## Ca-Ag-Zn compound Ca3Ag2Zn3 (Cmcm, orthorhombic)
ML-r2SCAN meta-GGA results
resistivity times mean free path: 18.1 ×10⁻¹⁶ Ω m²